Estimates, from a fitted model

# ML-estimated Debye temperature [K]; ML-estimated bulk modulus [GPa]
GaZnCe is 280 65
VCuAgSe4 is 170 25.9
AgLuAs2 is 240 86
rhombohedral Sn6SbSe8 (space group R-3) is 170 33.7
Al1.01Co0.4851Ag0.0099Ni0.495 is 530 165
hexagonal Co3La7B8 (space group P6/mmm) is 320 93
Mo2Fe6Ca3As10 is 320 88
Rh4Ga12Eu3 is 270 96
Pb0.85Bi0.15 is 99 40.3
BiEuSeSO is 210 68
In2La is 220 56
K2Si3 is 300 24.9
NbTe1.06Se0.94 is 190 44.9
HoSb2 is 220 63
Mn3SGe is 350 86
AgYAs2 is 280 85
Os2Ti is 360 303
Sr2Mn2CuAs1.8P0.2O2 is 260 67
Mo3Ni5BaP8 is 460 150
Ba0.18Sr0.82Pb3 is 130 36.6
LaCu0.97Sb1.6As0.4 is 240 75
Ga20.22Mo4S0.78 is 280 87
Li2NaSb is 320 27.9
Hf4Ho is 220 86
hexagonal Ru2Hf (space group P6_3/mmc) is 310 242
Sb3Pd is 210 83
PdSc3Sb5 is 260 83
Ga2Sb is 210 54
Ca0.97Pr0.03PtAs is 250 91
VOsCoP is 360 255
VSb6Pt is 230 83
EuKO2 is 340 81